Estimated by a model fitted to DFT

1. monoclinic TaSe3(001) covered by rhombohedral HgIn(01-12): surrogate r2SCAN+rVV10 interfacial work of separation 0.8 J/m^2
2. orthorhombic InBr(110) covered by orthorhombic SrSn(010): surrogate r2SCAN+rVV10 (remark: this method failed a lab check: work of separation) interfacial work of separation 0.6 J/m^2
3. hexagonal AlB2(10-11) covered by face-centered cubic Pd(111): surrogate r2SCAN+rVV10 interfacial work of separation 4.1 J/m^2
4. hexagonal Sm(0001) covered by L12 NbRh3(111): surrogate r2SCAN+rVV10 interfacial work of separation 3.7 J/m^2
5. cubic YMg(110) covered by full-Heusler Co2FeAl(100): surrogate r2SCAN+rVV10 interfacial work of separation 3.4 J/m^2
6. cotunnite-type BaH2(100) covered by cubic ScS(100): surrogate r2SCAN+rVV10 (remark: this method failed a lab check: work of separation) interfacial work of separation 0.9 J/m^2
7. monoclinic BiVO4(010) covered by hexagonal Hf(10-10): surrogate r2SCAN+rVV10 (remark: this method failed a lab check: work of separation) interfacial work of separation 3.2 J/m^2
8. tetragonal Ti5Si4(001) covered by tetragonal MoO2(001): surrogate r2SCAN+rVV10 interfacial work of separation 3.7 J/m^2
9. cubic BeSe(110) covered by monoclinic Hf2Te(001): surrogate r2SCAN+rVV10 (remark: this method failed a lab check: work of separation) interfacial work of separation 0.5 J/m^2
10. hexagonal CdSe(0001)A covered by trigonal BaMg2Bi2(0001): surrogate r2SCAN+rVV10 interfacial work of separation 1 J/m^2
11. Al3Sc(111)/Y2Si2O7(110): surrogate r2SCAN+rVV10 (remark: this method failed a lab check: a work of adhesion's change between two substrates) interfacial work of separation 1.1 J/m^2
12. cubic Si(100) covered by cubic TmMg(110): surrogate r2SCAN+rVV10 (remark: this method failed a lab check: work of separation) interfacial work of separation 2.8 J/m^2
13. cubic LuPd(110) covered by orthorhombic LaRh(010): surrogate r2SCAN+rVV10 interfacial work of separation 1.8 J/m^2
14. trigonal Ti2O(0001) covered by monoclinic NbAs2(001): surrogate r2SCAN+rVV10 interfacial work of separation 4 J/m^2
15. tetragonal Mo3B2(201) covered by cubic YSe(100): surrogate r2SCAN+rVV10 interfacial work of separation 2 J/m^2
16. 3C-Ag(110) covered by monoclinic TaAs2(20-1): surrogate r2SCAN+rVV10 interfacial work of separation 1.7 J/m^2
17. anti-ThCr2Si2-type Gd2BiO2(101) covered by hexagonal Ti2InN(0001): surrogate r2SCAN+rVV10 interfacial work of separation 2.9 J/m^2
18. cubic RuAl(110) covered by tetragonal YB4(100): surrogate r2SCAN+rVV10 interfacial work of separation 3 J/m^2
19. orthorhombic Sr2Nb2O7(010) covered by L12 ScRh3(100): surrogate r2SCAN+rVV10 (remark: this method failed a lab check: work of separation) interfacial work of separation 1.5 J/m^2
20. tetragonal ZnSiAs2(101) covered by body-centered cubic Mo(110): surrogate r2SCAN+rVV10 (remark: this method failed a lab check: work of separation) interfacial work of separation 2.3 J/m^2
21. I4/m Nb5Se4(110) on Fm-3m ScS(100): surrogate r2SCAN+rVV10 interfacial work of separation 0.7 J/m^2
22. tetragonal TiAl3(112) covered by hexagonal WC(10-11): surrogate r2SCAN+rVV10 interfacial work of separation 3.7 J/m^2
23. orthorhombic Nb5B6(010) covered by CrB-type NiB(111): surrogate r2SCAN+rVV10 interfacial work of separation 4.5 J/m^2
24. rhombohedral MoS2(0001) covered by PbFCl-type NdSF(001): surrogate r2SCAN+rVV10 interfacial work of separation 0.3 J/m^2